Values estimated by a neural network.

ZrPdIn in P6̄2m was studied in ML-r2SCAN meta-GGA, where its interband ε2 at 1 eV equals 30.7. Within ML-r2SCAN+rVV10 shifted to the HSE06 gap, ordered Cs₀.₅Rb₁.₅KAs in P3m1 is found to have a zero-frequency electronic birefringence Δn(0) of 0.115. LiCa₃RuO₆ in R3̄c was studied in ML-r2SCAN meta-GGA, where its electron eff. mass (ab plane) equals 5.2 m_0. Be2CrReS6 in Fm-3m was studied in ML-r2SCAN meta-GGA, where its interband ε2 at 0.75 eV equals 3.72. AuSbTe₄ in P3̄m1 was studied in ML-r2SCAN meta-GGA, where its interband ε2 at 0.5 eV equals 124. Ca₄Ni₃Fe₁₆ in P4/mmm was studied in ML-r2SCAN meta-GGA, where its total DOS at the Fermi energy equals 0.67 per eV per atom. Within ML-r2SCAN meta-GGA, Ba6YIn3Sn3Pd25 in R-3m is found to have an E_coh of 4.20 eV/atom. Nb₁₀Zn₃Sn₃ in Fmm2 was studied in ML-r2SCAN meta-GGA, where its width of the hyperbolic region equals 0.000 eV. Within ML-DFT (PBEsol), Ni₃Pd₄Cu in P4/mmm is found to have a magnetization of 0.349 T. strontium orthogermanate (Sr₂GeO₄) in Pnma was studied in ML-r2SCAN meta-GGA, where its vibrational contribution to the free energy at 50 K equals 59.2 meV atom⁻¹. Within ML-r2SCAN+U, Zn₂Cr₂O₇ in Cm is found to have a Poisson's ratio of 0.317. Within ML-r2SCAN shifted to the HSE06 gap, Ca₂AgSbO₆ in I4/m is found to have a 589 nm birefringence of 0.86.